Learned estimates of DFT results for real and hypothetical materials (not first-principles results)

ML-r²SCAN+rVV10 predicts that an iron diarsenide (010)/scandium vanadate (100) junction (remark: this method failed a lab check) has a work of separation per unit area of 0.6 J/m2.
ML-r²SCAN+rVV10 predicts that a rubidium fluoride (100)/Gd3GaO6 (110) junction (remark: this method failed a lab check) has a work of separation per unit area of 0.7 J/m2.
ML-r²SCAN+rVV10 gives a cubic cadmium selenide (110)/Sr3As14 (010) (P2_1/c) junction (remark: this method failed a lab check) a work of separation per unit area of 0.5 J/m2.
ML-r²SCAN+rVV10 gives a titanium carbide (100)/zinc telluride (110) junction (remark: this method failed a lab check) a work of separation per unit area of 0.5 J/m2.
ML-r²SCAN+rVV10 predicts that a magnesium oxide (100)/monoclinic molybdenum dioxide (100) junction, coincidence cell 3 (remark: this method failed a lab check) has a work of separation per unit area of 1.1 J/m2.
ML-r²SCAN+rVV10 gives a MgB9N (10-11)/cadmium telluride (110) junction, coincidence cell 2 (remark: this method failed a lab check) a work of separation per unit area of 1.2 J/m2.
ML-r²SCAN+rVV10 predicts that a magnesium fluoride (110)/molybdenum diselenide (0001) junction (remark: this method failed a lab check) has a work of separation per unit area of 0.2 J/m2.
ML-r²SCAN+rVV10 predicts that an indium(I) iodide (001)/monoclinic gallium oxide (100) junction (remark: this method failed a lab check) has a work of separation per unit area of 0.4 J/m2.
ML-r²SCAN+rVV10 gives a molybdenum diselenide (0001)/Ba3As2O8 (01-15) junction (remark: this method failed a lab check) a work of separation per unit area of 0.3 J/m2.
ML-r²SCAN+rVV10 gives P63/mmc Co(0001) on Fm-3m RbI(100), fit 2 (remark: this method failed a lab check) a work of separation per unit area of 0.5 J/m2.
ML-r²SCAN+rVV10 gives Pm-3m ScPt(110) on F-43m ScPtSb(100) (remark: this method failed a lab check) a work of separation per unit area of 2.2 J/m2.
ML-r²SCAN+rVV10 predicts that a germanium (100)/silver indium oxide (01-12) junction (remark: this method failed a lab check) has a work of separation per unit area of 1.4 J/m2.